Machine-learning estimates, not calculations

Q: What does surrogate r2SCAN give for La substituting B and migrating via a B vacancy [-3] in BAs (space group F-43m) (zinc-blende)?
A: The kinetic barrier to long-range diffusion is 3.8 eV.

Task: estimate the estimated r2SCAN result for the interstitial Mo atom in the 0 charge state in wurtzite AlN.
Answer: migration barrier 2.24 eV

Task: estimate the ML-estimated r2SCAN result for migration of interstitial palladium in HfO2 (space group P21/c) (monoclinic, charge 0).
Answer: migration barrier 2.34 eV

Q: What does estimated r2SCAN give for diffusing S interstitials in the 0 charge state in ZrO2 (monoclinic)?
A: The migration barrier is 1.8 eV.

Q: What does surrogate HSE06 give for Nb atom at an interstitial site carrying total charge +3 in zinc-blende GaAs?
A: The migration barrier is 1.7 eV.

Task: estimate the surrogate HSE06 result for vanadium migration by the interstitial mechanism in Y2O3 (space group Ia-3) (bixbyite, charge +3).
Answer: migration barrier 1.95 eV

Task: estimate the ML-predicted HSE06 result for substitutional F on the As sublattice diffusing with a As vacancy with charge +3 in AlAs (space group F-43m) (zinc-blende).
Answer: migration enthalpy 2.39 eV

Q: What does estimated r2SCAN give for diffusing S interstitials [+2] in wurtzite GaN?
A: The migration barrier is 1.3 eV.